Properties predicted by machine learning for materials that may not exist (not first-principles results).

Calculations on the (110) facet of HfGe₇Se₁₆ in P4̄, tetragonal with ML-DFT-r2SCAN yield a VBM depth below vacuum of 5.8 eV.
With ML-r²SCAN+rVV10, we obtain for CeYbSe3 in Cmcm a modulus of rigidity of 30 GPa.
Calculations on the (01-12) surface of CdAl2B3 in P-3m1 with ML-DFT-r2SCAN yield a WF of 4.2 eV.
With ML-G0W0 with spin-orbit coupling, we obtain for MgZn₃Se₄ in Pbcm, orthorhombic an estimated bandgap energy of 3.1 eV.
Calculations on ScFeGa₂Rh₄O₁₂ in Pmm2, orthorhombic with ML-r²SCAN+U yield a modulus of rigidity of 82 GPa.
With ML-HSE06 + spin-orbit coupling, we obtain for a Si₁₋ₓGeₓ (x = 0.5)/ZnₓCd₁₋ₓS (x = 0.375) heterostructure (substrate: Si₀.₆₅₆₂₅Ge₀.₃₄₃₇₅(001)) (remark: this method failed a lab check) a conduction band offset Ec(Zn₀.₃₇₅Cd₀.₆₂₅S) − Ec(Si₀.₅Ge₀.₅) of -0.3 eV.
Calculations on BaPt₂Au₃ in P6/mmm, hexagonal with ML-DFT-r2SCAN yield a plasma frequency of 4.6 eV.
With ML-r²SCAN with HSE06 band edges, we obtain for an interstitial hydrogen atom in BaPt₂S₃ in P4₁2₁2, tetragonal (remark: further charges may be stable) a transition level ε(0/+) measured from the VBM of 1.4 eV.
Calculations on SrMgCdP₂ in P2₁/m, monoclinic with ML-r²SCANh yield a total (electronic + ionic) dielectric constant of 16.
Calculations on TaSb₂ (201̄) grown on Hf₃Ge (100) with ML-r²SCAN+rVV10 (remark: this method failed a lab check) yield a W_sep of 2.8 J/m².
Calculations on KTaSiS₅ in P2₁2₁2₁, orthorhombic with ML-r²SCAN+rVV10 yield a me* of 1.5 mₑ.
With ML-r²SCAN+rVV10, we obtain for a-Ti–Ga–Sb (32 at.% Ti, 23 at.% Ga and 45 at.% Sb) (remark: a learned potential made the glass) a density of 6.0 g/cm^3.
With ML-DFT-HSE06, we obtain for CoNbCrB6 in P63/mmc an estimated bandgap energy of 0.0 eV.
With ML-r²SCAN+U, we obtain for SrMn₃(As₂S₇)₂ in P2₁/c, monoclinic a hole effective mass mp* of 6 mₑ.
Calculations on Li₁₃TiBr₉OF₆ in P2₁, monoclinic with ML-DFT-r2SCAN yield a me* of 33 mₑ.
With ML-DFT-r2SCAN, we obtain for amorphous P76Si12Ba12 oxide (remark: a learned potential made the glass) a DC dielectric constant of 5.7.
With ML-r²SCAN+rVV10 with HSE06 band edges, we obtain for Ag₂BaGeS₄ (001) covered by WN (0001) (remark: this method failed a lab check) an n-SBH of 1.0 eV.
With ML-r²SCAN and r²SCAN+rVV10, we obtain for BaIn₂Se₄ in P4/nbm, tetragonal an electronic part of the relative permittivity (εel) of 5.8.
With ML-r²SCAN+rVV10, we obtain for ThO₂ (110) grown on CaSe (100) (remark: this method failed a lab check) a W_sep of 0.8 J/m².
With ML-DFT-HSE06, we obtain for SrZnS₂ in Pca2₁, orthorhombic an estimated bandgap energy of 3.2 eV.
Calculations on the (001) facet of Gd₃O₂Br₅ in Pnma, orthorhombic with ML-r²SCAN+rVV10 yield an E_surf of 0.2 J/m².
With ML-r²SCAN+rVV10 with HSE06 band edges, we obtain for the Ar (111)/hexagonal MoS₂ (0001) heterojunction a valence band offset Ev(Ar) − Ev(MoS₂) of -5.4 eV.
Calculations on a-Al₂O₃ with a Ga₃W metal gate with ML-DFT-r2SCAN (remark: a learned potential made the glass) yield an unrelaxed interfacial separation energy per unit area of 0.6 J/m².
Calculations on NaPO₃NH₃ in P6₃, hexagonal with ML-r²SCAN+rVV10 yield a hole effective mass mp* of 11 mₑ.